Estimates, from a fitted model

ML-estimated volume per atom [Å³ per atom]
Tl₃Hf₇N₂: 18.3
Sr3MnIr2O9: 12.2
Y₄Rb₂S₄O₁₉: 14.0
Tb₃B₁₀P₄Rh₂₉: 12.7
BaRu₀.₈V₀.₂P₂O₈: 13.5
Al₄La₈Y₆Se₃O₂₄: 15.4
Co₂Nb₂KSi₄Cl₂O₂₄: 15.1
Ag₂YK₄Br₉: 32
BiZr₂O₂: 17.3
Lu₂C₃O₆: 13.2
PtCuBaO₄: 14.0
Mo2AsS2: 17.2
PtHf₁₀SeF₄ (No. 14): 17.5
MgSm₂Si₂: 23
NiMn₂Te₂O₁₀ (No. 2): 11.0
Cs₀.₃₂Rb₀.₆₈PtI₃: 39
Al₂Y₆Sr₇SiO₂₁: 14.2
CrLuTeO₆ (No. 163): 11.9
Cu₃Zn₂Ca₄As₅: 20
Mo₄Cr₂Li₆O₂₁: 13.1
NdSrAsO₄: 15.3
Cs4ZnW3O12: 19.8
PtK₂C₆O₆: 16.1
H₁₇S₄N₇Cl₂₅: 18.0
Fe₄Pd₄La₃: 18.9
La9Ga3CuBr9Cl: 31
Sr₇H₈AuBrN₂: 18.3
FeCsB₄O₆F₃: 12.9
Nb₂AlRbO₇: 14.5
MgNiBO₃F: 9.7
CsBiTe2: 40
VIF₈: 15.3